Output of a DFT surrogate for known or invented materials (not calculations):

With ML-r²SCAN shifted to the HSE06 gap, we obtain for La2MgMoO6 (P-1) an Abbe coefficient of 19.4.

With ML-r²SCAN+U shifted to the HSE06 gap, we obtain for MgNiF4 (Cmmm) an Abbe coefficient of 85.

Calculations on SrPbHgO2Cl2 (Cm) with ML-r²SCAN shifted to the HSE06 gap yield an Abbe coefficient of 22.5.

Calculations on RbBH4 (F-43m) with ML-r²SCAN shifted to the HSE06 gap yield an Abbe coefficient of 50.7.

With ML-r²SCAN shifted to the HSE06 gap, we obtain for Mg4BeSi5F30 (P-1) an Abbe coefficient of 130.

Calculations on LiScS2O8 (C2/c) with ML-r²SCAN shifted to the HSE06 gap yield an Abbe coefficient of 59.9.

Calculations on Se2Br2 (Aea2) with ML-r²SCAN+rVV10 shifted to the HSE06 gap yield an Abbe coefficient of 5.44.

With ML-r²SCAN+rVV10 shifted to the HSE06 gap, we obtain for C12H10N6 (P-1) an Abbe coefficient of 19.1.

Calculations on CaHo3Al9O19 (P6_3/mmc) with ML-r²SCAN shifted to the HSE06 gap yield an Abbe coefficient of 64.

With ML-r²SCAN+rVV10 shifted to the HSE06 gap, we obtain for NaK2Br2I (Cmc2_1) an Abbe coefficient of 32.1.

Calculations on Mg2CoI6 (P63/m) with ML-r²SCAN+U+rVV10 shifted to the HSE06 gap yield an Abbe coefficient of 15.1.

Calculations on Ca2BaSi2O7 (P-42_1m) with ML-r²SCAN shifted to the HSE06 gap yield an Abbe coefficient of 62.3.

With ML-r²SCAN+U+rVV10 shifted to the HSE06 gap, we obtain for CsTl2Mn3Cl9 (R-3m) an Abbe coefficient of 31.7.

With ML-r²SCAN+rVV10 shifted to the HSE06 gap, we obtain for UGa2O6 (C2/c) an Abbe coefficient of 30.8.

Calculations on CsMgGa2Br3F8 (C2/c) with ML-r²SCAN+rVV10 shifted to the HSE06 gap yield an Abbe coefficient of 20.8.

With ML-r²SCAN+rVV10 shifted to the HSE06 gap, we obtain for K5Rb3In2Sn3Se10S3 (P-1) an Abbe coefficient of 10.6.